Estimates for ideal, clean interfaces

formula, functional, remark, work of separation per unit area [J m⁻²]
hexagonal NbN(10-11)/tetragonal Ni2B(101), ML-estimated r²SCAN+rVV10, -, 4.06
Ibam SiS2(110) on Cm InGa3N4(010) [wurtzite (11-20)], ML-estimated r²SCAN+rVV10, -, 0.33
monoclinic CuAl(001)/hexagonal NbSi2(10-10), ML-estimated r²SCAN+rVV10, -, 3.23
cubic ZrB12(111)/cubic HfW2(111), ML-estimated r²SCAN+rVV10, -, 8.16
P41212 SiO2(001) on Pnnm OsSb2(101), ML-estimated r²SCAN+rVV10, -, 1.75
tetragonal GeO2(100)/rhombohedral MoS2(0001), ML-estimated r²SCAN+rVV10, -, 0.32
D0a TaNi3(100)/hcp Tl(0001), ML-estimated r²SCAN+rVV10, -, 2.19
hexagonal PtSn(10-10)/orthorhombic SrSnO3(001), ML-estimated r²SCAN+rVV10, this method failed a lab check: work of separation, 1.33